Properties predicted by machine learning for known or invented materials (not simulated directly):

ML-DFT (r2SCAN) predicts that Ni₇Si₈ [P2/m, No. 10] has a formation energy of -0.42 eV per atom.
ML-r2SCAN+rVV10 gives the V(110)/ZnF₂(110) (rutile type) interface (remark: this method failed a lab check) a work of separation of 1.63 J/m².
ML-r2SCAN+rVV10 gives amorphous Si72Mg24Nb4 oxide (remark: a learned potential made the glass) a Young's modulus of 74 GPa.
an ML model of a dielectric-dependent hybrid + spin-orbit coupling predicts that the Sr₀.₅Ca₀.₅Zr₀.₂₅Ti₀.₇₅O₃–KTa₀.₅Sb₀.₅O₃ heterointerface, pseudomorphic on NaTa₀.₂₅Nb₀.₇₅O₃(001) (remark: this method failed a lab check) has an electron barrier from the first layer into the second of 0.94 eV.
ML-DFT (PBEsol) gives a (022̄1)-oriented surface of AlZn₂Pd₄Y [R3̄m, No. 166] a work function of 4.00 eV.
ML-r2SCAN+rVV10 predicts that a (111)-oriented surface of Mg₂K₂Te₃ [C2/c, No. 15] has a surface energy of 0.34 J/m².
ML-DFT (LDA) predicts that a (110)-oriented surface of Hf₈ScN₁₁ [Cm, No. 8] has a surface energy of 1.66 J/m².
ML-r2SCAN+rVV10 with HSE06 band edges predicts that the orthorhombic InBr(010)/tetragonal Sm₂O₂Te(103) heterointerface (remark: 4f levels left out) has a valence offset (film less substrate) of 0.16 eV.
ML-r2SCAN+rVV10 predicts that a (331)-oriented surface of Mn₃Ni [F4̄3m, No. 216] has a surface energy of 2.07 J/m².
ML-r2SCAN with hybrid band edges gives the 4H-SiC/a-Y₀.₈Sn₀.₂O₀.₉₇N₀.₄₂ interface (remark: a learned potential made the glass; this method failed a lab check) an electron barrier of -0.72 eV.
ML-r2SCAN+rVV10 predicts that ordered Al₀.₅In₀.₅CdAgTe₃ [P1̄, No. 2] has a shear modulus of 12.8 GPa.
ML-DFT (r2SCAN) gives ZrIrBa [Cmce, No. 64] a formation energy of -0.55 eV per atom.